- Fd-3m Ge(100) on F-43m CdS(100), fit 2: ML-r²SCAN+rVV10 with HSE06 band edges valence band offset of Ge with respect to CdS 1.86 eV